{"compound": "GeK2MnNi4O6Te4", "space_group": "Fd-3, No. 203", "method": "ML-r2SCAN+U", "G-modulus [GPa]": 24.5}
{"compound": "Cr4Zr5GeO18", "space_group": "P1", "method": "ML-r2SCAN+U", "formation energy per atom [eV per atom]": -3.07}
{"compound": "O6RhScSr3(11-20) slab", "space_group": "R-3c, No. 167", "method": "ML-DFT (r2SCAN)", "ionisation energy [eV]": 2.59}
{"compound": "Sr3CaAl2Cu4", "space_group": "P63mc", "method": "ML-hybrid DFT (HSE06)", "estimated band gap Eg [eV]": 0.00}